Estimated by a model fitted to DFT

1. Si, Pt–Si defect pair (Pt_Si–Si_i): ML-predicted HSE06 binding energy (positive if they attract) (Pt_Si(0) + Si_i(+1) → Pt_Si–Si_i(+1)) 2.32 eV
2. InGaZnO4 (space group P2/m), Sr on Zn's site next to Zn on Ga's site, an ordered alloy: surrogate HSE06 (remark: shallow levels aren't counted) transition level above valence band (+1/0) 0.3 eV
3. BeO (space group P6_3mc, No. 186), interstitial Fe diffusion, wurtzite, q=+3: ML-predicted r²SCAN migration barrier 1.6 eV
4. MgO (space group Fm-3m), Cl on O's site next to Na on Mg's site: ML-estimated HSE06 binding energy (positive if they attract) (between neutral defects) 6.91 eV
5. monoclinic ZrO2, Se–Li defect pair (Se_O–Li_i): ML-estimated HSE06 (remark: shallow levels aren't counted) transition level above valence band (+5/+3) 0.78 eV
6. ZnO, Nb–Sr defect pair (Nb_Zn–Sr_Zn): ML-estimated HSE06 (remark: shallow levels aren't counted) transition level above valence band (+2/+1) 2.04 eV
7. monoclinic HfO2, Na–H defect pair (Na_Hf–H_i): ML-HSE06 binding energy (positive if they attract) (between neutral defects) 5.43 eV
8. rhombohedral LaAlO3 (space group R-3c), As on Al's site next to Na on La's site: ML-estimated HSE06 binding energy (positive if they attract) (Fermi level at the conduction band's bottom) -0.43 eV
9. zinc-blende SiGe (space group F-43m), Au on Ge's site next to P on Ge's site, an ordered alloy: surrogate HSE06 binding energy (positive if they attract) (Au_Ge(0) + P_Ge(+1) → Au_Ge–P_Ge(+1)) 0.23 eV
10. NiSi (space group Pnma, No. 62), V_Ni-mediated W_Ni diffusion, orthorhombic: surrogate r²SCAN migration barrier 2.5 eV
11. AlAs, Hf–Re defect pair (Hf_Al–Re_Al): surrogate HSE06 binding energy (positive if they attract) (Fermi level at the valence band's top) -0.54 eV
12. Ge, Ga–Sb defect pair (Ga_Ge–Sb_Ge): ML-HSE06 binding energy (positive if they attract) (Fermi level at the valence band's top) 0.44 eV